Estimates, from a fitted model

For each compound: ML-estimated enthalpy of formation from the elements [eV per atom]; ML-estimated α_L [10⁻⁶/K]
Zn3CuP2O9: -2.1 7.4
Ba(OH)2·H2O: -1.6 21.6
HfC0.0094N0.9306: -1.9 7.6
Sn3Ir: -0.30 11.9
KSiS: -0.9 22.1
YTaMn2FeF14: -3.3 10.1
Fe2OsGa: -0.12 10.5
Dy2Te3O12: -2.0 7.6
LuMn2Br7: -1.5 21.9
BiNdO6Sr3 (R-3c): -2.8 11.9
Be2SnO4: -2.6 6.2
tristrontium dinitride (Sr3N2): -0.70 15.6
La1.95Nd0.05O3: -3.7 12.7
Zn4WO7 (F-43m): -1.9 10.3
Er2Ga: -0.55 13.0
BiS0.7Se0.3I: -0.39 22.0
Au0.98Fe0.02: 0.03 15.6
MnWS4: -0.74 11.8
Co3SeCl10: -0.8 24.9
Cl6GdK2Li: -2.4 29.6
YGe2: -0.66 14.4
LaTa3N6: -1.3 8.1
CaBF5: -3.6 14.1
TbBe13: -0.18 8.7